Machine-learning estimates, not calculations

Formula & Symmetry & Case & Functional & Remark & Result \\
\hline
alpha-quartz SiO2 & - & Cd_Si-V_Si pair & estimated HSE06 & - & binding energy of the neutral pair 3.35 eV \\
zinc-blende SiC & - & Au on Si's site next to S on C's site & ML-predicted HSE06 & - & complex binding energy for total charge -1 3.02 eV \\
wurtzite AlN & - & Fe at a site normally held by Al with Ga on the Al sublattice as its nearest neighbour & ML-predicted HSE06 & shallow levels aren't counted & transition level above valence band (+1/0) 0.44 eV \\
monoclinic HfO2 & P21/c & interstitial Li beside Cd in place of one Hf atom & ML-predicted HSE06 & - & binding energy (positive if they attract) (Cd_Hf(-2) + Li_i(+1) → Cd_Hf–Li_i(-1)) 1.03 eV \\
CaF2 & Fm-3m & germanium migration by the vacancy mechanism, fluorite-type, on Ca's site, paired with a vacancy of Ca, charge 0 & estimated HSE06 & - & migration barrier 1.91 eV \\
θ-Al2O3 & - & N on O's site next to Zn on Al's site & estimated HSE06 & shallow levels aren't counted & +4/+3 ionization level above the VBM 0.01 eV \\
silicon & - & nearest-neighbour pair of La occupying one Si site and a single Fe interstitial & ML-estimated HSE06 & - & binding energy (positive if they attract) (La_Si(+1) + Fe_i(+1) → La_Si–Fe_i(+2)) 0.55 eV \\
HfZrO4 & Pc & In_Hf substitution paired with La replacing a Zr atom, an ordered alloy & surrogate HSE06 & - & energy released by the reaction In_Hf(0) + La_Zr(+1) → In_Hf–La_Zr(+1) 0.97 eV \\